| Compound | Theory | Remark | Shift in threshold voltage [V] |
|---|---|---|---|
| stack with a mixed oxide of carbon (50%) and calcium (50%) between amorphous SiO2 and amorphous HfO2 | ML-r2SCAN | a learned potential made the glass; this method failed a lab check; the HfO2 is largely crystalline | -0.77 |